Approximate values from a learned model for possibly hypothetical materials (not first-principles results):

formula; space group; functional; electron effective mass [m_0]
cubic O₇P₂Zr; Pa3̄; ML-r2SCAN; 1.28
Cl₅Na₃Tl₂; R3; ML-r2SCAN+rVV10; 0.94
GeSe₄Sr₃; Pmm2; ML-r2SCAN+rVV10; 0.35
Ba₂O₁₁ScV₃; P2₁/c; ML-r2SCAN; 5.5
Al5Ga15As4P16; P21; ML-r2SCAN+rVV10; 0.44
Cu₂La₂S₅Sc₂Se₄Sn₂; P1̄; ML-r2SCAN; 0.93
C₁₂H₂₀N₆O₈S₂Al; C2/m; ML-r2SCAN+rVV10; 8.6
ClNSr₂; R3̄m; ML-r2SCAN+rVV10; 0.52
CeOsI6; P-31m; ML-r2SCAN+rVV10; 18.1
Ag₂CdO₈S₂; C2/c; ML-r2SCAN+rVV10; 0.48
C₁₅H₁₆La₂O₄; P1̄; ML-r2SCAN+rVV10; 8.9
Fe₂₃O₃₂; C2/m; ML-r2SCAN+U; 5.9
FeInSe₃; P3m1; ML-r2SCAN; 3.2
GaNa₃NbO₁₀PuW; P1̄; ML-r2SCAN+U; 2.34
In2SiSe4; I222; ML-r2SCAN+rVV10; 0.49
C₁₄H₁₈N₂O₃S; P1̄; ML-r2SCAN; 8.0
C₂H₁₂N₂O₇P₂; I4/mcm; ML-r2SCAN+rVV10; 0.77
CoF₆Mn₄O₄; P1; ML-r2SCAN+U; 2.23
AsLiN₂; I4̄2d; ML-r2SCAN; 0.48
La₂NiO₆Os; P1̄; ML-r2SCAN; 3.6
Al₃F₁₇Sn₂; C2/m; ML-r2SCAN; 0.78
O₇Sc₃V; P1̄; ML-r2SCAN; 6.0
As₂CoO₈Sr; R3̄; ML-r2SCAN+U; 15.6
AlCl₂I₂Li; C2; ML-r2SCAN+rVV10; 0.61
Ba5Co2O8; I4/mmm; ML-r2SCAN; 12.6
C3H5N5O; P21/c; ML-r2SCAN+rVV10; 6.3
Ge17H10Br2O4S; P-1; ML-r2SCAN+rVV10; 0.98
Ga3GeCN3; Pmn21; ML-r2SCAN+rVV10; 0.199
Li6Sb2O9; P-42m; ML-r2SCAN; 1.15
CuBe2AlO4; R-3m; ML-r2SCAN+U; 0.77
C₃H₈INO₂; P2₁/c; ML-r2SCAN; 4.2
Li8Te3H4Se3; P-3m1; ML-r2SCAN; 0.43